Estimates from a network trained on simulations for materials that may not exist (not simulated directly)

We ran ML-r²SCAN+rVV10 on Cs6YSb3 (space group P21/m) (temperature: 300) and found that its isotopically pure average lattice thermal conductivity at room temperature (r2SCAN, BTE) is 0.3 W m⁻¹ K⁻¹.
When Po1 S6 Sn2 (space group #162) (at a temperature of 300 K) is calculated with ML-r²SCAN+rVV10, the isotopically pure κph is 5 W m⁻¹ K⁻¹.
When Ba1 O6 Ra1 (space group #41) (at a temperature of 300 K) is calculated with ML-r²SCAN, the isotopically pure κph is 1.5 W m⁻¹ K⁻¹.
When Bi1 Ge3 Nb2 O13 Rb1 (space group #56) is calculated with ML-r²SCAN, the isotopically pure average lattice thermal conductivity at room temperature (r2SCAN, BTE) is 1.4 W m⁻¹ K⁻¹.
When Sc7Fe7CuMo7O43 (space group P-1) (at 300 K) is calculated with ML-r²SCAN+U, the isotopically pure κph is 2.4 W m⁻¹ K⁻¹.
When Be2SiSe4 (space group I-42m) (at 300 K) is calculated with ML-r²SCAN, the isotopically pure κph is 22 W m⁻¹ K⁻¹.
We ran ML-r²SCAN on Na1 O6 Sr3 Te1 (space group #9) (at a temperature of 300 K) and found that its isotopically pure κph is 1.8 W m⁻¹ K⁻¹.
We ran ML-r²SCAN+rVV10 on Hg3 Te4 Tl2 (space group #15) (at a temperature of 300 K) and found that its isotopically pure κph is 0.3 W m⁻¹ K⁻¹.
When Fe3 Nb1 O7 (space group #12) (at a temperature of 300 K) is calculated with ML-r²SCAN, the isotopically pure κph is 5 W m⁻¹ K⁻¹.
We ran ML-r²SCAN on Bi2 Br1 Dy1 O4 (space group #123) (at a temperature of 300 K) and found that its isotopically pure κph is 7 W m⁻¹ K⁻¹.
When Ba1 Cd1 Na2 O8 P2 (space group #147) (at a temperature of 300 K) is calculated with ML-r²SCAN, the isotopically pure κph is 1.4 W m⁻¹ K⁻¹.
When F8 Pd1 Zr1 (space group #2) (at a temperature of 300 K) is calculated with ML-r²SCAN, the isotopically pure κph is 2.0 W m⁻¹ K⁻¹.